Values estimated by a neural network for real and hypothetical materials (not simulated directly).

ML-DFT (r2SCAN) predicts that amorphous Si84Co16 oxide (remark: a learned potential made the glass) has an εs of 4.35.
ML-DFT (r2SCAN) gives melt-quenched amorphous hafnium lutetium lanthanum oxynitride (Lu/(Hf+Lu+La) = 0.14, La/(Hf+Lu+La) = 0.09, N/(N+O) = 0.3) (remark: a learned potential made the glass) an εs of 22.2.
ML-DFT (r2SCAN) gives melt-quenched amorphous P0.74Nb0.26Ox (remark: a learned potential made the glass) an εs of 9.3.
ML-DFT (r2SCAN) gives melt-quenched amorphous Si0.63K0.13P0.14Na0.1O1.72 (remark: a learned potential made the glass) an εs of 4.95.
ML-DFT (r2SCAN) gives amorphous In74Fe26 oxide (remark: a learned potential made the glass) an εs of 16.2.
ML-DFT (r2SCAN) predicts that melt-quenched amorphous P0.36Te0.34Ge0.3 (remark: a learned potential made the glass) has an εs of 23.2.
ML-DFT (r2SCAN) predicts that amorphous Pb30Ti26La24Bi20 oxide (remark: a learned potential made the glass) has an εs of 22.9.
ML-DFT (r2SCAN) gives amorphous In40As34Zn26 oxide (remark: a learned potential made the glass) an εs of 12.9.
ML-DFT (r2SCAN) predicts that amorphous Zr62Ta21Se12S5 (remark: a learned potential made the glass) has an εs of 18.6.
ML-DFT (r2SCAN) predicts that melt-quenched amorphous B0.52P0.34Li0.14O1.7 (remark: a learned potential made the glass) has an εs of 4.59.
ML-DFT (r2SCAN) gives amorphous Hf62Sc25Si13 oxynitride with 50% N (remark: a learned potential made the glass) an εs of 22.0.
ML-DFT (r2SCAN) predicts that amorphous Hf86Y14 oxynitride with 55% N (remark: a learned potential made the glass) has an εs of 24.6.